## Sr2Au2Sn3 (space group C2/m)
ML-DFT (r2SCAN) results
C$_{abs}$/V of a small sphere in water (400–700 nm): 19.8 μm²/μm³